Machine-learning estimates, not calculations

We ran ML-HSE06 on a pair made of an interstitial vanadium atom and an Al substitutional on Hf in monoclinic HfO₂ and found that its pair binding energy for Al_Hf′ + vanadiumᵢ•• → (Al_Hf–vanadiumᵢ)• (positive = bound) is 1.43 eV.

We ran ML-estimated HSE06 on a pair made of a S substitutional on C and a P substitutional on Si in 3C-SiC in F-43m and found that its pair binding energy for Fermi level at the conduction band minimum (positive = bound) is -0.18 eV.

We ran ML-HSE06 on a pair made of an interstitial Cr atom and a C substitutional on Al in corundum (Al₂O₃) and found that its pair binding energy for C_Al′ + Crᵢ• → (C_Al–Crᵢ)× (positive = bound) is 3.4 eV.